Estimates for ideal, clean interfaces

compound	method	remark	interfacial work of separation [J/m2]
Pm-3m CoAl(111) on I41/amd TbPO4(100)	ML-estimated r2SCAN+rVV10	this method failed a lab check: work of separation	1.31